Estimates, from a fitted model

For each compound: ML-estimated C33 [gigapascals]; ML-estimated highest optical phonon frequency [cm-1]; ML-estimated volume per atom [Å³]
SmNi2Ge2C | 220 557 14.5
RhB2 (P6/mmm) | 557 816 8.9
Ir3Ge | 480 251 14.1
Sr0.035Zr0.035In0.9114Ga0.0186N | 220 647 15.3
YbZn2Bi16 | 69 140 31
Tl3InSe3 | 50 192 29
F2 | 11 1108 15.2
CrZnCl5 | 42 384 23
Be2RuO4 (R-3) | 320 934 9.1
Te0.9S0.1 | 67 221 32
GaSb0.99S0.01 | 90 244 28
Mg0.063Zr0.063Al0.7866H0.0874N | 300 1094 10.8
YLu2 (P6_3/mmc) | 80 144 31
Ge0.97Sn0.03O2 | 230 918 11.3
Sn0.2Fe0.8F2 | 120 520 13.0
SrCu(CO3)2 | 78 1580 11.9
NaLiTeO4 | 130 771 11.9
AlVO4 | 210 1017 11.5
Ba3GeO4 | 120 551 19.5
BaAs | 61 205 36
SCrO2 | 230 833 13.5
GeC | 410 772 11.9
Re2SO6 | 190 1048 12.8